"K$_2$ThSb$_3$O$_9$","ML-estimated volume per atom","15.0 Å³/atom"
Hi all, just a reminder that the ML-estimated formation enthalpy per atom of monoclinic Na$_2$U$_2$S$_7$ (P2$_1$/c) is -1.46 eV atom⁻¹.
U$_2$AgAl$_3$ displays an ML-estimated volume per atom of 20.7 Å³.